Formula	Space group	System	Functional	Work function φ [eV]
orthorhombic As$_{2}$InRh$_{5}$	Pbam	(100) slab	ML-r2SCAN+rVV10	4.59